Surrogate-model predictions for known or invented materials (not calculations)

With ML-DFT-LDA, we obtain for the (001) surface of V2La2Al [Immm] a surface energy of 1.00 J/m².
Calculations on a-(Al2O3)0.336(SiO2)0.63(Na2O)0.034 with ML-r2SCAN+rVV10 (remark: a learned potential made the glass) yield a Young's modulus of 89 GPa.
With ML-r2SCAN+rVV10, we obtain for Cs4Pu2ZrIr2S10 [C2/m, No. 12] an estimated band gap of 0.38 eV.
With ML-HSE06 on a learned potential's paths, we obtain for interstitial oxygen (O_i) diffusion in SrTl2O4 [Cmcm, No. 63] (ion charge: -2, path: the easiest) an activation energy for migration of 0.81 eV.
With ML-r2SCAN meta-GGA, we obtain for FeWPd6 [P-6m2, No. 187] a Drude plasma energy ħΩ_p of 2.92 eV.
With ML-r2SCAN meta-GGA, we obtain for the neutral point defect V_In in In3AlN4 [P-43m, No. 215] (In-rich regime) a formation enthalpy of 5.78 eV.
Calculations on β-Al0.25In0.25Ga1.5O3/β-Al0.5Ga1.5O3 on β-Al1.5Ga0.5O3(001) with an ML model of a dielectric-dependent hybrid+SOC (remark: this method failed a lab check) yield a hole barrier from β-Al0.25In0.25Ga1.5O3 into β-Al0.5Ga1.5O3 of 0.07 eV.
Calculations on a (111) slab of TaZnP2 [P4/mmm, No. 123] with ML-r2SCAN meta-GGA yield a surface energy of 0.39 J/m².